Estimates for ideal, clean interfaces

crystal; method; work of separation [J/m²]
Nb2B3(010)/ThN(111) junction; estimated r2SCAN+rVV10; 3.41